ML estimates for possibly hypothetical materials:

## ordered In0.25Ga0.75N in No. 8, magnesium substitutional on gallium (Mg_Ga)
ML-r2SCAN with HSE06 band edges results
remark: further charges may be stable
transition level above valence band (+1/0): 0.01 eV